{"formula": "La2AuIr2", "sg": "Immm", "xc": "ML-r2SCAN", "absorption cross section per unit volume of a small sphere in water from 400 to 700 nm [μm²/μm³]": 12}
{"formula": "monoclinic Sc3SnTe2", "sg": "C2/m, #12", "xc": "ML-r²SCAN+rVV10", "absorption cross section per unit volume of a small sphere in water from 400 to 700 nm [μm²/μm³]": 16}